Estimates from a network trained on simulations for materials that may not exist (not simulated directly):

Calculations on Fe–Ba–Si amorphous alloy (47 at.% Fe, 18 at.% Ba and 35 at.% Si) with ML-r2SCAN meta-GGA (remark: a learned potential made the glass) yield a density of 5.10 g/cm³. Calculations on Cs3NaMnCl6 (R-3c) (at 300 kelvin) with ML-r2SCAN+U+rVV10 yield an isotopically pure lattice thermal conductivity of 0.74 W/(m K). With ML-r2SCAN meta-GGA, we obtain for Nb4N5 on ZnO(0001) an interface energy of -0.91 J/m². With ML-r2SCAN meta-GGA, we obtain for Si15C12SN5 (P21) an estimated band gap of 0.00 eV. Calculations on CoRhCuZr (F-43m) with ML-HSE06 hybrid DFT yield an estimated band gap of 0.00 eV. With ML-r2SCAN with HSE06 band edges, we obtain for Al-site Fe in Al2SiO5 (Pnma) (growth conditions giving the lowest defect formation energy) (remark: further charges may be stable) a formation energy with Fermi level in mid gap of 0.51 eV. With ML-r2SCAN+rVV10, we obtain for Ho2(SO4)3 (C2) a bulk modulus of 62 GPa. Calculations on the (110) surface of ammonium fluorosilicate (Fm-3m) with ML-r2SCAN meta-GGA yield a surface energy of 0.23 J/m2. Calculations on amorphous Ge47In22Se31 with ML-r2SCAN+rVV10 (remark: a learned potential made the glass) yield a density of 5.43 g/cm³. With an ML model of a dielectric-dependent hybrid + SOC, we obtain for the junction between β-AlGaO3 and β-(In0.125Ga0.875)2O3 grown on β-Al0.5Ga1.5O3(010) (remark: this method failed a lab check) an electron barrier from the first layer into the second of -1.39 eV. With ML-r2SCAN with hybrid band edges, we obtain for a HfTiO4 gate dielectric on GaAs (remark: a learned potential made the glass; this method failed a lab check) an electron barrier of 1.09 eV. With ML-r2SCAN on a learned potential's paths, we obtain for V_In migration in CaY5In6 (Immm) (path: the easiest) a migration barrier of 0.87 eV. With ML-r2SCAN+rVV10 with HSE06 band edges, we obtain for the Fe(110)–1L-WS2 interface (remark: this method failed a lab check) an electron barrier of 0.78 eV. With ML-r2SCAN+rVV10 with HSE06 band edges, we obtain for Mg-site Li in AgMgInTe3 (Cm) (growth conditions giving the lowest defect formation energy) (remark: further charges may be stable) a formation energy with Fermi level in mid gap of 0.09 eV. With ML-r2SCAN meta-GGA, we obtain for a neutral Ti vacancy in TiTa5 (P42/mmc) (in the titanium-rich limit) a formation energy of 2.77 eV. Calculations on K4OsSiF12 (P-3m1) with ML-r2SCAN meta-GGA yield an estimated band gap of 0.84 eV. With ML-r2SCAN+rVV10, we obtain for a hexagonal BaAgSb(0001)/body-centered cubic Ta(110) junction (remark: this method failed a lab check) a work of separation of 0.96 J/m². Calculations on MgRh2O4 (Fd-3m) with ML-r2SCAN, quasi-harmonic to first order yield a mean linear thermal expansion at 300 K by r2SCAN of 4.4 10⁻⁶/K. With ML-r2SCAN meta-GGA, we obtain for Y8AsSi4S3 (R-3m) a formation energy of -1.52 eV/atom. Calculations on Y8N7 (P3m1) with ML-r2SCAN meta-GGA yield an estimated band gap of 0.00 eV. With ML-r2SCAN+rVV10, we obtain for a-Si-Al-B-O-N (cation ratio Si:Al:B = 57:38:5, N/(N+O) = 0.49) (remark: a learned potential made the glass) a density of 2.88 g/cm³. Calculations on ZrRe3Mo21W2 (C2/m) with ML-r2SCAN meta-GGA yield a formation energy of -0.01 eV/atom. With ML-r2SCAN+rVV10, we obtain for a-Ta-La-Zr-O-N (cation ratio Ta:La:Zr = 49:33:18, N/(N+O) = 0.33) (remark: a learned potential made the glass) a formation energy of -2.80 eV/atom. Calculations on K3Ag2I5 (C2/m) with ML-r2SCAN+rVV10 yield a mean electron effective mass of 0.35 m_e. Calculations on CaPd5Ga2 (Immm) with ML-r2SCAN meta-GGA yield a plasma frequency of 4.52 eV. With ML-r2SCAN meta-GGA, we obtain for the YSi/diamond(001) interface an interface energy of 3.69 J/m². Calculations on a neutral S vacancy in Sc4BS3 (R-3m) (in the sulfur-rich limit) with ML-r2SCAN meta-GGA yield a formation energy of 4.59 eV. Calculations on hexagonal europium hydroxide with ML-r2SCAN+U (remark: without LO-TO splitting) yield a highest zone-center phonon frequency of 3775 cm-1. With ML-r2SCAN+rVV10, we obtain for S14H13BO7 (P21) a hole mass of 10.8 m_e. With ML-r2SCAN+rVV10 with HSE06 band edges, we obtain for a monoclinic Y2MoO6(100)/tetragonal BaTiO3(100) stack a valence offset (film less substrate) of 0.38 eV. Calculations on a Sc-on-Ca antisite in CaSc2S4 (Pnma) with ML-r2SCAN with HSE06 band edges (remark: further charges may be stable) yield a transition level above valence band (+1/0) of 2.05 eV. Calculations on the Ti2Cu3/AlN(000-1) interface with ML-r2SCAN with HSE06 band edges (remark: this method failed a lab check) yield an electron barrier of 1.76 eV.